# Surrogate-model predictions for possibly hypothetical materials

Q: What does ML-HSE06 give for InAgSiS4(011) surface [Imma] (from the bulk band edges)?
A: The IP is 6.1 eV.